These calculated values have been blurred a little, so none is exact.

Entry for a B$_\text{Be}$-F$_\text{O}$ pair in alpha-beryllium oxide (remark: B_Be–F_O can rearrange into a lower defect): approximate HSE06 E$_{b}$ (neutral defects, positive = bound) = about 2.8 eV.
In this work, the grain boundary segregation energy per defect for the Σ3 twist (110) copper grain boundary with an impurity C atom occupying interstice 2 at the approximate r2SCAN level is -0.92 eV.
The approximate HSE06 value of the E$_{b}$ ((S$_\text{O}$–Zr$_\text{Hf}$)$^{0}$ formed from S$_\text{O}^{0}$ + Zr$_\text{Hf}^{0}$, positive = bound) for a S$_\text{O}$-Zr$_\text{Hf}$ pair in monoclinic hafnium oxide is 0.01 eV.
Approximate r2SCAN predicts the ΔE$_{m}$ for 3D migration for interstitial palladium diffusion in indium phosphide (F$\bar{4}$3m, zinc-blende, net charge 0) to be 0.2 eV.
Checked the approximate HSE06 E$_{b}$ (neutral defects, positive = bound) for a Be$_\text{C}$-Be$_\text{C}$ pair in diamond (carbon) and got 3.16 eV.
With exchange and correlation described by approximate r2SCAN (VASP, unrelaxed), the electron injection barrier shift for the Ga_Si defect coordinated to 1 Ge and 3 Si at site 1 in plane 3 of Si$_{0.5}$Ge$_{0.5}$/a-Ti$_{0.33}$(Si,Ge)0.67 junction sample 3 is about 0.63 eV.
If you need the E$_{seg}$ (from bulk Si) for Ga substituting for Ge or Si at the Si$_{0.5}$Ge$_{0.5}$/Si(001) heterointerface (impurity sheet density 1.69×10¹⁴ cm⁻²) (remark: the alloy is an ordered stand-in), approximate r2SCAN gives -0.3 eV.
We report the approximate r2SCAN E$_{m}$ (3D, upper bound) for interstitial lithium diffusion in germanium dioxide (P3$_{1}$21, α-quartz, singly positive) as about 0.4 eV.
With the approximate HSE06 functional, the metastable acceptor level (-/0) below E$_{c}$ for an As$_\text{Si}$-O$_\text{i}$ pair in 4H-silicon carbide (P6$_{3}$mc) works out to 1.71 eV.
Entry for Zr$_{5}$Si$_{3}$ on ZnSe(001) (remark: this method failed a lab check: a barrier's change between two contacts on one III–V crystal; this method failed a lab check: a barrier's change between two nitrides or other such compounds on Si or Ge): approximate r2SCAN with HSE06 band edges p-SBH = about 1.34 eV.
The approximate HSE06 E$_{b}$ (neutral defects, positive = bound) for a Ga$_\text{Si}$-Li$_\text{i}$ pair in silicon-I is 1.85 eV.
Using approximate r2SCAN, we find that the highest saddle-point energy for solute jumps for Al migration by the vacancy mechanism in ZrN (Fm-3m, rock-salt, on Zr's site, paired with a vacancy of Zr) (remark: The lowest form has the vacancy as far from the guest as the definition allows, so they may repel, and be kept together only by the definition) is 2.26 eV.
Note that the approximate HSE06 metastable transition level (3+/4+) above E$_{v}$ for O on C's site next to S on C's site in 4H-SiC (P63mc) (remark: O_C–S_C(+4) may not be converged) is 1.6 eV.
Estimated segregation energy from bulk Si$_{0.75}$Ge$_{0.25}$ for O_i at the Si$_{0.75}$Ge$_{0.25}$/Si(110) heterointerface (impurity sheet density 1.19×10¹⁴ cm⁻²) (remark: the alloy is an ordered stand-in) (approximate r2SCAN): -0.09 eV.
Note on δ-ZnCl$_{2}$(010)/c-BN(110): valence band offset E$_{v}$(ZnCl$_{2}$) − E$_{v}$(BN) with approximate r2SCAN+rVV10 with HSE06 band edges is -0.82 eV.
